{"formula": "Sr10Zn15Ge5Ir8Pd12", "sg": "P-4m2", "xc": "ML-r2SCAN", "absorption of a small sphere in water (700 to 1350 nm) [μm²/μm³]": 5.22}
{"formula": "TiAuAs2", "sg": "P4/nmm", "xc": "ML-r2SCAN", "states at Fermi level [per eV per atom]": 0.480}
{"formula": "In7Zn7MgCaBa4", "sg": "P-4m2", "xc": "ML-r2SCAN", "states at Fermi level [per eV per atom]": 0.495}
{"formula": "LaPb2", "sg": "I4/mcm", "xc": "ML-r2SCAN", "least unscreened plasma energy over polarisations [eV]": 3.70}
{"formula": "CuNi2Fe8", "sg": "Im-3m", "xc": "ML-r2SCAN", "magnetic moment [μB per atom]": 2.225}
{"formula": "La7HfP8", "sg": "Fm-3m", "xc": "ML-r2SCAN", "reflectance (450 nm) [%]": 33.9}
{"formula": "La2Cu3AuGe4", "sg": "P6/mmm", "xc": "ML-r2SCAN", "daylight through a 10 nm film [%]": 23.3}
{"formula": "Zr3Y8Zn", "sg": "R3m", "xc": "ML-r2SCAN", "mean interband ε2 from 800 to 2500 nm": 44.0}
{"formula": "ZrCa4N4", "sg": "C2/c", "xc": "ML-r2SCAN", "hole polaron binding [meV]": 168}
{"formula": "Ag5PO4Cr", "sg": "P4/nmm", "xc": "ML-r2SCAN", "electron mass (in the ab plane) [m_e]": 0.49}
{"formula": "Ca3SrRa5Ba15O24", "sg": "P1", "xc": "ML-HSE06", "predicted band gap with spin-orbit coupling [eV]": 3.51}
{"formula": "film of TiN (100) on Ge (111)", "xc": "ML-r²SCAN+rVV10 with HSE06 band edges", "remark": "this method failed a lab check", "hole barrier [eV]": -0.21}
{"formula": "Rb2BeH4", "sg": "Pnma", "xc": "ML-r2SCAN", "distance to the next conduction band [eV]": 0.02}
{"formula": "InVHfC", "sg": "P63mc", "xc": "ML-r2SCAN", "interband ε2 (1.5 eV)": 22.7}
{"formula": "RhTaTi", "sg": "Cmcm", "xc": "ML-r2SCAN", "states at Fermi level with spin-orbit coupling [per eV per atom]": 0.72}
{"formula": "SnSr2Te2S2", "sg": "P21/m", "xc": "ML-r²SCAN+rVV10", "Poisson ratio": 0.284}